Estimates for ideal, clean interfaces

Q: What does surrogate r²SCAN+rVV10 give for an YPd3(100) (Pm-3m)/ZnS(110) (F-43m) stack (remark: this method failed a lab check: work of separation)?
A: The W_sep is 1.51 J m⁻².

Task: estimate the surrogate r²SCAN+rVV10 result for P21/m ZrTe3(001) on Fm-3m Co(100).
Answer: W_sep 1.45 J m⁻²

Q: What does surrogate r²SCAN+rVV10 give for a B6As(10-11) (R-3m)/Rh2S3(001) (Pbcn) stack?
A: The W_sep is 3.13 J m⁻².

Q: What does surrogate r²SCAN+rVV10 give for Fm-3m Au(111) on P4/mmm TaRu(111)?
A: The W_sep is 3.42 J m⁻².

Task: estimate the surrogate r²SCAN+rVV10 result for Li(110) on ScPO4(100) (zircon structure) (remark: this method failed a lab check: a work of adhesion's change between two substrates).
Answer: W_sep 1.09 J m⁻²

Task: estimate the surrogate r²SCAN+rVV10 result for a Na3As(10-10) (P63/mmc)/Na2O(111) (Fm-3m) stack.
Answer: W_sep 0.36 J m⁻²

Task: estimate the surrogate r²SCAN+rVV10 result for Sn(100) on CaSnO3(001) (orthorhombic perovskite structure) (remark: this method failed a lab check: a work of adhesion's change between two substrates).
Answer: W_sep 1.01 J m⁻²

Task: estimate the surrogate r²SCAN+rVV10 result for Fm-3m Rb2S(110) on Pm-3m KMgF3(110).
Answer: W_sep 0.6 J m⁻²

Task: estimate the surrogate r²SCAN+rVV10 result for a NbP(001) (I41md)/Hf3AlN(001) (Cmcm) stack.
Answer: W_sep 3.91 J m⁻²

Q: What does surrogate r²SCAN+rVV10 give for a CaSnO3(01-12) (R-3)/MgPdF6(01-12) (R-3) stack?
A: The W_sep is 0.68 J m⁻².

Task: estimate the surrogate r²SCAN+rVV10 result for a Rh(100) (Fm-3m)/Ba3SiO5(110) (I4/mcm) stack (remark: this method failed a lab check: work of separation).
Answer: W_sep 1.52 J m⁻²

Task: estimate the surrogate r²SCAN+rVV10 result for a Nb(110) (Im-3m)/OsP2(010) (Pnnm) stack (remark: this method failed a lab check: work of separation).
Answer: W_sep 4.15 J m⁻²